Estimated by a model fitted to DFT

compound & functional & remark & result \\
\hline
Li(110) on top of thortveitite-structured Sc$_2$Si$_2$O$_7$(110) & ML-estimated r2SCAN+rVV10 & this method failed a lab check: a work of adhesion's change between two substrates & work of separation (WoS) 1.08 J/m2 \\
Cr$_5$B$_3$(112) deposited on TiS$_2$(0001) & ML-estimated r2SCAN+rVV10 & this method failed a lab check: work of separation & work of interfacial separation 2.21 J/m2 \\
Cs(110) deposited on NaO(10-10) & ML-estimated r2SCAN+rVV10 & this method failed a lab check: work of separation & work of interfacial separation 0.6 J/m2 \\
LaRh$_2$(110) deposited on PbTe(110) & ML-estimated r2SCAN+rVV10 & this method failed a lab check: work of separation & work of interfacial separation 1.87 J/m2 \\